These calculated values have been blurred a little, so none is exact

approximate hybrid DFT (HSE06) predicts that migration of the P interstitial in wurtzite ZnO (charge state +3) (remark: In r2SCAN a form with the displaced host atom further from the guest, or the host further rearranged, lies up to 0.3 eV below the lowest compact form; At the lowest form or the saddle a carrier is only weakly bound, and spreads over much of the supercell) has a migration barrier (within the (0 0 1) plane) of 1.62 eV.

approximate hybrid DFT (HSE06) predicts that the As-F pair ($\mathrm{As_{Si}}$–$\mathrm{F_{O}}$) in alpha-quartz SiO$_2$ has a transition level above valence band (0/-2) of 7.61 eV.

approximate hybrid DFT (HSE06) predicts that Al on Hf's site next to a vacancy of O in HfO2 [Pca21] has a transition level above valence band (+1/0) of 3.99 eV.

approximate hybrid DFT (HSE06) gives the B-N pair ($\mathrm{B_{Al}}$–$\mathrm{N_{i}}$) in w-AlN a transition level above valence band (+2/+1) of 1.31 eV.

approximate hybrid DFT (HSE06) gives the Ta-vacancy pair ($\mathrm{Ta_{Sn}}$–$\mathrm{V_{O}}$) in rutile SnO$_2$ [P4$_2$/mnm] a binding energy (positive if they attract) (Fermi level at the valence band's top) of -0.3 eV.

approximate DFT (r2SCAN) predicts that migration of the Ar interstitial in hexagonal BN (charge state 0) has a migration barrier (within the (0 0 1) plane) of 0.2 eV.

approximate DFT (r2SCAN) predicts that migration of the Al interstitial in bulk 2H-WS$_2$ (charge state +1) (remark: r2SCAN's barrier changed by -0.12 eV from the smaller supercell to the larger, so it may not be converged in the cell's size) has a migration barrier (within the (0 0 1) plane) of 0.85 eV.

approximate DFT (r2SCAN) gives Ru migration by the interstitial mechanism in InP [F-43m] (zinc-blende, charge 0, unpaired electrons: 2) a migration barrier (in all three dimensions) of 0.18 eV.

approximate hybrid DFT (HSE06) gives the H-O pair ($\mathrm{H_{i}}$–$\mathrm{O_{i}}$) in hexagonal La$_2$O$_3$ (remark: the host may rearrange around H_i–O_i(-3); H_i–O_i(-3) may not be converged) a transition level below conduction band (-1/-3) of 1.59 eV.

approximate hybrid DFT (HSE06) predicts that B on Ga's site next to Ga on As's site in zinc-blende GaAs [F-43m] (remark: B_Ga–Ga_As can rearrange into a lower defect; at or just beyond a band edge in HSE06) has a transition level above valence band (+2/+1) of 0.05 eV.

approximate hybrid DFT (HSE06) predicts that the C-Si pair ($\mathrm{C_{Al}}$–$\mathrm{Si_{Al}}$) in alpha-Al$_2$O$_3$ [R$\bar{3}$c] has a transition level above valence band (+3/+2) of -0.02 eV.

approximate hybrid DFT (HSE06) predicts that Cl on O's site next to N on O's site in beta-Ga2O3 [C2/m] (remark: Cl_O–N_O(+4) may not be converged) has a transition level above valence band (+4/+2) of 0.4 eV.